Estimated by a model fitted to DFT

{"compound": "R32 Ni3S2(21-31) on Pm-3m MgAu(111)", "method": "ML-predicted r²SCAN+rVV10", "W_sep [J m⁻²]": 1.44}
{"compound": "cubic ScS (100) on top of X1-La2SiO5 (100)", "method": "ML-predicted r²SCAN+rVV10", "remark": "this method failed a lab check: work of separation", "W_sep [J m⁻²]": 0.96}
{"compound": "trigonal Se (10-10) on top of orthorhombic PbCl2 (001)", "method": "ML-predicted r²SCAN+rVV10", "W_sep [J m⁻²]": 0.24}
{"compound": "orthorhombic NiGe (001) on top of B20 PdGa (100)", "method": "ML-predicted r²SCAN+rVV10", "W_sep [J m⁻²]": 2.23}
{"compound": "orthorhombic YGe3 (010) on top of hexagonal NiSb (10-10)", "method": "ML-predicted r²SCAN+rVV10", "W_sep [J m⁻²]": 2.15}
{"compound": "orthorhombic Ru4Si3 (001) on top of bcc W (111)", "method": "ML-predicted r²SCAN+rVV10", "W_sep [J m⁻²]": 5.34}
{"compound": "Im-3m Na(110) on I-4 Ni3P(100)", "method": "ML-predicted r²SCAN+rVV10", "W_sep [J m⁻²]": 1.6}
{"compound": "hexagonal SrPd5 (10-10) on top of cubic YbHg (100)", "method": "ML-predicted r²SCAN+rVV10", "W_sep [J m⁻²]": 3.71}
{"compound": "hexagonal TaSi2 (10-11) on top of orthorhombic GeSe (100)", "method": "ML-predicted r²SCAN+rVV10", "remark": "this method failed a lab check: work of separation", "W_sep [J m⁻²]": 1.06}
{"compound": "tetragonal AlInAs2 (100) [zincblende (110)] on top of cubic GeTe (110)", "method": "ML-predicted r²SCAN+rVV10", "W_sep [J m⁻²]": 0.87}
{"compound": "rhombohedral Ti8C5 (0001) on top of B2 ErMg (111)", "method": "ML-predicted r²SCAN+rVV10", "W_sep [J m⁻²]": 3.2}
{"compound": "Fm-3m ThGe(100) on R-3m Bi2GeTe4(0001)", "method": "ML-predicted r²SCAN+rVV10", "remark": "this method failed a lab check: work of separation", "W_sep [J m⁻²]": 0.81}